Estimated by a model fitted to DFT

orthorhombic ZrO<sub>2</sub>(100)/trigonal CaSb<sub>2</sub>O<sub>6</sub>(10-12) interface
functional: surrogate r²SCAN+rVV10
interfacial work of separation: 2.11 J/m2

cubic PdGa(100)/tetragonal Ni<sub>2</sub>B(101) interface
functional: surrogate r²SCAN+rVV10
interfacial work of separation: 3.16 J/m2

P42/n Zr3Si(110) on R-3c LaCuO3(10-14)
functional: surrogate r²SCAN+rVV10
interfacial work of separation: 6.72 J/m2

cubic YPt<sub>2</sub>(110)/orthorhombic NdRhO<sub>3</sub>(100) interface
functional: surrogate r²SCAN+rVV10
remark: this method failed a lab check: work of separation
interfacial work of separation: 3.51 J/m2